Task: estimate the ML model of a learned potential result for amorphous Mg46Se35Sc12Ti7 oxynitride with 22% N.
Answer: density 3.75 g cm⁻³

Task: estimate the ML model of a learned potential result for melt-quenched amorphous Sb0.12Se0.88.
Answer: density 4.46 g cm⁻³